Estimated by a model fitted to DFT

| Crystal | Functional | Remark | Interface separation energy [J m-2] |
|---|---|---|---|
| Pm-3m LaMg(111) on F-43m ZnS(110) | ML-estimated r2SCAN+rVV10 | this method failed a lab check: work of separation | 1.53 |
| Y2BiO2(103)/TiRu(111) stack | ML-estimated r2SCAN+rVV10 | - | 2.4 |
| palladium diarsenide (111)/niobium disilicide (0001) stack | ML-estimated r2SCAN+rVV10 | - | 2.79 |
| LuMg(110)/germanium(100) stack | ML-estimated r2SCAN+rVV10 | this method failed a lab check: work of separation | 2.42 |
| lead(100)/Mo3Ga(111) stack | ML-estimated r2SCAN+rVV10 | - | 2.49 |
| P4/mmm CoPt(100) on Pmn21 WTe2(001) | ML-estimated r2SCAN+rVV10 | - | 1.37 |
| rhenium(10-11)/trigonal silica(10-10) stack | ML-estimated r2SCAN+rVV10 | this method failed a lab check: work of separation | 2.77 |
| NbRuSb(100)/zinc aluminum telluride (100) stack | ML-estimated r2SCAN+rVV10 | - | 1.22 |
| Ti3Se4(10-10)/cadmium diphosphide (100) stack | ML-estimated r2SCAN+rVV10 | this method failed a lab check: work of separation | 0.91 |
| zirconium dihydride (101)/zinc tungstate (110) stack | ML-estimated r2SCAN+rVV10 | this method failed a lab check: work of separation | 1.65 |
| rhombohedral alumina(01-12)/Sr3BiN(110) stack | ML-estimated r2SCAN+rVV10 | - | 1.51 |
| ditantalum boride (211)/TiRe(110) stack | ML-estimated r2SCAN+rVV10 | - | 5.44 |